Calculated results with some random noise added

formula  space group  system  functional  (+1/+2) CTL above the VBM [eV]
cubic Sc₂O₃  Ia3̄  complex of a N atom occupying an O lattice site and a Si atom occupying a Sc lattice site  approximate HSE06  1.63